Estimates, from a fitted model

# ML-estimated formation energy [eV/atom]; ML-estimated average volume per atom [Å^3]; ML-estimated highest phonon frequency [cm⁻¹]
Y2SiRu3 (P63/mmc), -0.60 17.42 370
ordered SrHf0.75Ti0.25N2, -1.57 14.51 750
SrMg2I2Cl4, -2.09 29.1 330
BaOsS3, -1.18 21.9 390
B2ZrS5, -0.98 19.36 880
Ce2Ge2O7, -2.93 13.77 840
Sc5Pd2, -0.60 21.1 250
Ta0.184Hf0.736Se, -1.28 19.65 230
Ti1.16Pt0.84, -0.80 15.90 320
Mn3As, -0.24 13.86 280
Er(YS2)3, -2.37 23.0 350
Ga2W, -0.03 15.54 270
CaAl8Pt4, -0.86 16.49 380
K2ZnGa2H10, -0.16 14.20 1900
MnGe4, -0.03 16.81 270
Ca3Lu4O9, -3.63 14.03 690
Nb2Bi3Te3Se9, -0.47 27.2 260
ErAgO2 (Pnma), -2.52 15.83 600
Ba6Cl4O2, -2.54 29.9 240
Nd5Pt2In4, -0.85 25.8 170
Eu2Mn2O7, -2.69 11.31 660
Rb4MgCl6, -2.29 30.6 270
MoH2O4, -1.53 11.37 2400
ReRb4NO4, -1.54 21.6 1300